A fitted model's guesses for materials that may not exist (not first-principles results)

tetragonal RuMn3Si in No. 129; ML-r2SCAN meta-GGA; L*: 77.7
TiMn3In15Pd19Pt4 in P2/m; ML-r2SCAN meta-GGA; L*: 79.1
Sr5Zn14Ag2 in C222; ML-r2SCAN meta-GGA; L*: 86.2
La8PdAl2 in Pmmn; ML-r2SCAN meta-GGA; L*: 84.2
orthorhombic CoTh in No. 57; ML-r2SCAN meta-GGA; L*: 82.7
monoclinic Ir4PtZr5 in No. 12; ML-r2SCAN meta-GGA; L*: 76.8
hexagonal BaY6As2 in No. 189; ML-r2SCAN meta-GGA; L*: 71.1
alpha-Ti3SiC2; ML-r2SCAN meta-GGA; L*: 76.9
tetragonal Al5Ga8Ag in No. 82; ML-r2SCAN meta-GGA; L*: 91.7
tetragonal SnAcSe in No. 129; ML-r2SCAN+rVV10; L*: 63.9
orthorhombic CoY3 in No. 71; ML-r2SCAN meta-GGA; L*: 77.3
cubic Rh2CrPt in No. 225; ML-r2SCAN meta-GGA; L*: 87.1
monoclinic ordered TiGe0.75Si0.25 in No. 6; ML-r2SCAN meta-GGA; L*: 74.9
Zr5CoRu4 in P4/mmm; ML-r2SCAN meta-GGA; L*: 76.0
Ba2RhZn in P63/mmc; ML-r2SCAN+rVV10; L*: 73.5
orthorhombic Ge4PdPt3Se8 in No. 69; ML-r2SCAN meta-GGA; L*: 73.1
orthorhombic Ge3SbAs4 in No. 65; ML-r2SCAN meta-GGA; L*: 91.5
cubic Tl2Nb6O in No. 225; ML-r2SCAN meta-GGA; L*: 79.4
monoclinic Ge2S2Se in No. 11; ML-r2SCAN meta-GGA; L*: 63.1
cubic Sr4Si4Ag4Pd3Au in No. 216; ML-r2SCAN meta-GGA; L*: 72.9
La2Y4Ag12Pd3Pt3 in P-43m; ML-r2SCAN meta-GGA; L*: 75.8
cubic GaCu3 in No. 223; ML-r2SCAN meta-GGA; L*: 86.9
cubic Ti5Nb3 in No. 229; ML-r2SCAN meta-GGA; L*: 75.4
Zr3Al5Ag3Ge4 in Immm; ML-r2SCAN meta-GGA; L*: 79.1